Compound & Space group & Case & Functional & Remark & Result \\
\hline
GaN/In$_{0.375}$Al$_{0.5625}$Ga$_{0.0625}$N grown on In$_{0.125}$Ga$_{0.875}$N(0001) & - & - & ML-HSE06 + spin-orbit coupling & this method failed a lab check & conduction-band offset (In$_{0.375}$Al$_{0.5625}$Ga$_{0.0625}$N minus GaN) -0.35 eV \\
amorphous Ni74Zr26 & - & - & ML-DFT-r2SCAN & a learned potential made the glass & gravimetric density 8.38 g/cm3 \\
Al$_{24.3}$Si$_{10.8}$Sr$_{3.5}$O$_{61.5}$ glass & - & - & ML-DFT-r2SCAN & a learned potential made the glass & low-frequency dielectric constant 7.37 \\
monoclinic C$_{6}$N$_{4}$ & P2$_{1}$/c & (10$\bar{2}$)-oriented surface & ML-r2SCAN+D4 & - & surface formation energy 0.13 J/m² \\
orthorhombic CuK$_{2}$F$_{4}$ & Cmce & - & ML-r2SCAN+U & - & ΔH$_{f}$ -2.59 eV/atom \\
MnFeCo4 & C2/m & - & ML-DFT-r2SCAN & - & ΔH$_{f}$ -0.01 eV/atom \\
cubic HoNiSb (110)/cubic BaZrO$_{3}$ (110), lattice match 2 & - & - & ML-r2SCAN+rVV10 & this method failed a lab check & interface separation energy 1.79 J/m² \\
PbZr$_{0.5}$Sn$_{0.5}$O$_{3}$/SrHfO$_{3}$ grown on KTaO$_{3}$(001) & - & - & an ML model of a dielectric-dependent hybrid + spin-orbit coupling & this method failed a lab check & valence-band offset (PbZr$_{0.5}$Sn$_{0.5}$O$_{3}$ minus SrHfO$_{3}$) 1.03 eV \\
cubic AgWTa$_{2}$ & Fm$\bar{3}$m & (110)-oriented surface & ML-RPBE & - & ΔE_H (RPBE) -0.79 eV \\
tetragonal CdNa$_{4}$OF$_{4}$ & I4/mmm & - & ML-DFT-r2SCAN & without LO-TO splitting & highest-frequency Γ mode without LO–TO splitting 443 cm-1 \\
single-layer MoSSe (Se side down) contacted by RuAl (110) & - & - & ML-r2SCAN+rVV10 & - & unrelaxed separation energy per unit area 1.33 J/m² \\
triclinic Sc$_{2}$Sm$_{2}$SrO$_{7}$ & P$\bar{1}$ & - & ML-r2SCAN+rVV10 & - & average electron effective mass 1.37 m0 \\
PrSeBr & P21/c & - & ML-r2SCAN+rVV10 & - & average electron effective mass 1.04 m0 \\
Ti (0001)/orthorhombic perovskite-structured CaTiO$_{3}$ (100) interface & - & - & ML-r2SCAN+rVV10 & this method failed a lab check & work of interfacial separation per unit area 2.76 J/m² \\
Ba2ScTaO6 & Fm-3m & N on O's site & ML-DD-RSH-CAM & further charges may be stable & (-/0) charge transition level above the VBM 2.69 eV \\
hexagonal CoSn (10$\bar{1}$0) contact to cubic ZnAl$_{2}$O$_{4}$ (100) & - & - & ML-r2SCAN+rVV10 with HSE06 band edges & this method failed a lab check & Schottky barrier height for electrons 2.45 eV \\
CoNi3Fe5Cr3O16 & Cm & - & ML-DFT-r2SCAN & - & estimated bandgap energy 0.55 eV \\
rhombohedral Sc$_{2}$B$_{2}$C & R$\bar{3}$m & (10$\bar{1}$7)-oriented surface & ML-DFT-r2SCAN & - & surface formation energy 1.79 J/m² \\
In$_{23}$Ge$_{11.9}$Sn$_{2.2}$O$_{62.8}$ glass & - & - & ML-DFT-r2SCAN & a learned potential made the glass & low-frequency dielectric constant 13.6 \\
Au$_{2}$Bi on a c-BN (001) substrate & - & - & ML-DFT-r2SCAN & - & interface energy 4.80 J/m² \\
single-layer GeS contacted by Ta (100) & - & - & ML-r2SCAN+rVV10 & - & unrelaxed separation energy per unit area 5.67 J/m² \\
cubic YB$_{12}$ (111)/rhombohedral InGaZnO$_{4}$ (11$\bar{2}$0) & - & - & ML-r2SCAN+rVV10 & this method failed a lab check & interface separation energy 2.20 J/m² \\
triclinic SiSn$_{3}$P$_{8}$O$_{28}$ & P$\bar{1}$ & - & ML-DFT-HSE06 & - & estimated bandgap energy 5.92 eV \\
rhombohedral Zn$_{2}$MoO$_{7}$Te & R3 & - & ML-r2SCAN+U+rVV10 & - & bulk elastic modulus 53 GPa \\